ML estimates for possibly hypothetical materials (not first-principles results).

compound & space group & method & visible transmittance T$_{vis}$ at a film thickness of 10 nm [%] \\
\hline
InPd$_{2}$Te$_{4}$ & C2/m, No. 12 & ML-r2SCAN+rVV10 & 26.9 \\
SnNi$_{4}$Sb$_{3}$ & Pm, No. 6 & ML-r2SCAN & 28.4 \\
NiPd$_{2}$Sb & P2$_{1}$/m, No. 11 & ML-r2SCAN & 29.6 \\
Zn$_{4}$Ga$_{2}$Co$_{3}$ & C2/m, No. 12 & ML-r2SCAN & 23.0 \\
Sn$_{2}$Ga$_{3}$AuCa$_{3}$ & P-62m, No. 189 & ML-r2SCAN & 17.2 \\
Al$_{9}$Pd$_{2}$Zr$_{3}$ & Immm, No. 71 & ML-r2SCAN & 19.5 \\
AgYAs$_{2}$ & P4/nmm, No. 129 & ML-r2SCAN & 37.4 \\
Sr3Ag2Zn4 & C2/m & ML-r2SCAN & 42.0 \\